{"compound": "HfSmSbO6", "space_group": "P312, trigonal", "method": "ML-r2SCAN", "optical permittivity ε_opt": 3.85}